Surrogate-model predictions

m-ZrO2, Mg_{Zr}–Zn_{Zr} pair by estimated HSE → binding energy of the complex (energy released on pairing) for Fermi level at the host's own trapped hole's level 0.13 eV
hafnon (HfSiO4), Ga_{Si}–Si_{O} pair by ML-estimated HSE → binding energy of the complex (energy released on pairing) for (Ga_{Si}–Si_{O}) (q = +5) formed from Ga_{Si} (q = -1) + Si_{O} (q = +6) 4.19 eV
hexagonal GaN, I_{N}–O_{N} pair by estimated HSE (remark: shallow levels aren't counted) → (+3/+1) level relative to the valence band maximum 2.44 eV
zinc-blende SiGe [F-43m], Au on Ge's site next to S on Si's site, an ordered alloy by ML-estimated HSE → binding energy of the complex (energy released on pairing) for Fermi energy at the valence band edge 1.1 eV
bixbyite In2O3, C_{In}–Te_{O} pair by ML-predicted HSE (remark: shallow levels aren't counted) → (+5/+3) level relative to the valence band maximum 0.72 eV
C54 titanium disilicide, diffusion of Ti-site K via Ti vacancies by ML-estimated r²SCAN → migration barrier 3.54 eV
cubic ZnTe [F-43m, No. 216], interstitial Sb diffusion, zinc-blende, neutral charge state by estimated r²SCAN → migration barrier 0.48 eV
2H-MoS2 [P63/mmc], Zn on Mo's site next to interstitial Li by ML-estimated HSE (remark: shallow levels aren't counted) → (−1/−2) level relative to the valence band maximum 0.77 eV